# Learned estimates of DFT results for real and hypothetical materials (not simulated directly)

* film of Cr on AlN(000-1): ML-r2SCAN meta-GGA interface energy 3.3 J/m²
* amorphous SiO2/HfO2 with a mixed-oxide dipole layer (75% Rb, 25% Sc): ML-r2SCAN meta-GGA (remark: a learned potential made the glass; this method failed a lab check; the HfO2 is largely crystalline) threshold shift -1.67 V
* ZnBiP2O7 (010) surface [P2_1/c, no. 14]: ML-r²SCAN+U surface energy 0.5 J/m2
* ML ZrNCl in contact with Zn(0001): ML-r²SCAN+rVV10 with HSE06 band edges (remark: this method failed a lab check) electron barrier 0.2 eV
* hcp Os, dilute Se impurity: ML-r2SCAN meta-GGA heat of solution from its element 3.5 eV
* Zr8Rh3Mg (001) surface [P4/mmm, no. 123]: ML-r2SCAN meta-GGA adsorption energy of OH by r2SCAN -2.1 eV
* Y2MgPdO6 [R3]: ML-r2SCAN meta-GGA hole mass 4 m_e
* amorphous Si54La46 oxynitride with 28% N: ML-HSE06 hybrid DFT (remark: a learned potential made the glass) predicted gap with tail states 4.3 eV
* Ir4Si5(100) on top of rhombohedral InSe(0001): ML-r²SCAN+rVV10 with HSE06 band edges (remark: this method failed a lab check) electron barrier 0.0 eV
* NbO(AsO4) [P4/n, no. 85]: ML-r2SCAN meta-GGA static dielectric constant 14
* LiPd2Sb (211) surface [Fm-3m, no. 225]: ML-r²SCAN+rVV10 work function 4.1 eV
* Cr [Im-3m, no. 229], dilute Cu impurity: ML-r2SCAN meta-GGA heat of solution from its element 0.9 eV